Estimated by a model fitted to DFT

crystal; symmetry; system; functional; migration barrier [eV]
diamond-cubic carbon; -; W_i migration, singly positive; ML-predicted DFT (r2SCAN); 3.09
rutile germania; -; Fe–vacancy pair moving on the Ge sublattice, net charge 0; ML-DFT (r2SCAN); 2.92
GaSb (gallium antimonide); -; Cd–vacancy pair moving on the Ga sublattice, doubly positive; ML-DFT (r2SCAN); 1.66
La2O3; P-3m1; Cl migration by the interstitial mechanism, hexagonal, charge +1; surrogate DFT (r2SCAN); 1.21
β-silicon nitride; -; P–vacancy pair moving on the N sublattice, singly negative; ML-hybrid DFT (HSE06); 4.96
NiSi; Pnma; O migration by the vacancy mechanism, orthorhombic, on Si's site, paired with a vacancy of Si; surrogate DFT (r2SCAN); 1.46
ZnS; F-43m; Ta migration by the interstitial mechanism, zinc-blende, charge 0; ML-DFT (r2SCAN); 1.16
AlAs; F-43m; Sb migration by the interstitial mechanism, zinc-blende, charge +1; estimated DFT (r2SCAN); 1.07